Estimated by a model fitted to DFT

{"compound": "α-Al2O3", "system": "first-neighbour pair formed by a single Li atom replacing Al and an interstitial F atom", "method": "estimated HSE06", "pair binding energy at total charge +2 [eV]": 1.16}
{"compound": "α-quartz SiO2", "system": "Al atom occupying a Si site next to Se in place of one O atom", "method": "surrogate HSE06", "binding energy (attraction positive) for Al_Si(-1) + Se_O(+1) → Al_Si–Se_O(0) [eV]": 1.81}